{"formula": "Mg₃Sb₂S", "sg": "P-6m2", "xc": "ML-r²SCAN", "electron-phonon resistivity at 300 K [micro-ohm cm]": 34.9}
{"formula": "C₁₈H₃₂CdN₆O₈", "sg": "C2", "xc": "ML-HSE", "estimated E_gap [eV]": 6.16}
{"formula": "KLaPo2", "sg": "R-3m", "case": "neutral Po vacancy, Po-rich", "xc": "ML-r2SCAN+rVV10", "formation energy E_f [eV]": 3.96}
{"formula": "amorphous ZrO₂–crystalline AlRh interface", "xc": "ML-r²SCAN", "remark": "a learned potential made the glass", "W_sep (unrelaxed) [J/m^2]": 2.22}
{"formula": "RhPt₄NiCo₅Zr", "sg": "Cmmm", "xc": "ML-r²SCAN", "shear modulus G [GPa]": 91}
{"formula": "MgCrO4", "sg": "I-4", "xc": "ML-r2SCAN, quasi-harmonic to first order", "mean linear thermal expansion coefficient at 300 K from r2SCAN [ppm/K]": 16.5}
{"formula": "SnTiO4", "sg": "P2/c", "case": "Ti on Sn's site", "xc": "ML-r2SCAN with HSE06 band edges", "remark": "further charges may be stable", "charge-state transition level (−1/0) referenced to the VBM [eV]": 3.80}
{"formula": "MgNi4Au", "sg": "F-43m", "case": "(331) surface", "xc": "ML-BEEF-vdW, on RPBE's structures", "H adsorption energy (BEEF-vdW) [eV]": -0.53}
{"formula": "CaLa₂YB₈Ru₁₂(111) slab", "sg": "P4/nmm", "xc": "ML-r²SCAN", "E_vac − EF [eV]": 3.69}
{"formula": "Nb₂NiNa₂O₇", "sg": "Imm2", "xc": "ML-r²SCAN", "estimated E_gap [eV]": 1.52}
{"formula": "melt-quenched amorphous Ge₀.₈₇In₀.₀₉La₀.₀₄O₁.₉₃₅", "xc": "ML-r²SCAN", "remark": "a learned potential made the glass", "low-frequency dielectric constant": 7.46}
{"formula": "Ga₄GeSb₂Y(102) slab", "sg": "I-42m", "xc": "ML-r²SCAN", "r²SCAN adsorption energy of F [eV]": -1.56}